Q: What does ML-r²SCAN on a learned potential's paths give for V_P migration in tetragonal CaFrP in No. 129 (path: the easiest)?
A: The migration barrier is 1.46 eV.

Q: What does ML-HSE06 on a learned potential's paths give for H migration by the vacancy mechanism in C4H4Li2O6 in Cc (charge: 2, path: the easiest)?
A: The migration barrier is 0.66 eV.